Machine-learning estimates, not calculations

Q: What does ML-predicted r²SCAN+rVV10 give for an orthorhombic VB(010)/B2 HoRh(110) stack?
A: The ideal work of separation (W_sep) is 3.9 J/m².

Task: estimate the ML-predicted r²SCAN+rVV10 result for Pm-3m HoHg(110) on P4/nmm Ba2OTe(001) (remark: this method failed a lab check: work of separation).
Answer: ideal work of separation (W_sep) 0.8 J/m²